Estimates, from a fitted model

For each compound: ML-estimated Debye temperature θ_D [K]; ML-estimated room-temperature thermal conductivity [W m⁻¹ K⁻¹]
MgGe4Rh5.4Ru0.6 = 335 10
europium titanium germanide (Eu4TiGe4) = 235 1.3
ZrPtSn intermetallic = 321 10
Lu0.96Tm0.04AgGe = 293 2.0
TbCoGe4 = 350 14
calcium manganese arsenide (Ca21Mn4As18) = 292 2.3
barium magnesium sulfide (BaMg2S3) = 347 2.0
aluminum gallium telluride (Al4Ga20Te) = 260 23
CsAg5Te2Se = 140 0.17
ZrTaP = 393 19
titanium aluminum sulfide (Ti2AlS) = 521 23
zirconium lithium aluminum carbide (Zr3LiAl2C) = 429 6.6
As6Be2GeNa6Sn = 254 1.6
Co0.9Ir0.1 intermetallic = 411 73
Be0.68Mn0.32Sb2S4 = 232 1.1
La0.7Tb0.3In5Rh intermetallic = 241 42